Machine-learning estimates, not calculations

I41/amd Mo2N(001) on I4/mmm WSi2(001) by surrogate r²SCAN+rVV10 => work of separation per unit area 3.4 J m⁻²
I4/m Zr5Te4(100) on Pnma Ni2Si(100) by surrogate r²SCAN+rVV10 => work of separation per unit area 1.7 J m⁻²
BaPd (010) on CdZnTe$_2$ (100) [zincblende (110)] by surrogate r²SCAN+rVV10 (remark: this method failed a lab check: work of separation) => work of separation per unit area 0.86 J m⁻²
FePd (101) on Ca$_4$Sb$_2$O (001) by surrogate r²SCAN+rVV10 (remark: this method failed a lab check: work of separation) => work of separation per unit area 1.62 J m⁻²